compound  symmetry  method  m_e* [m_0]
K₂Sr₂(SO₄)₃  P2₁3  ML-r2SCAN meta-GGA  0.55